Surrogate-model predictions

formula  theory  remark  interfacial work of separation [J m-2]
film of CoGe(001) on CuInO₂(11-20)  surrogate r2SCAN+rVV10  this method failed a lab check: work of separation  1.85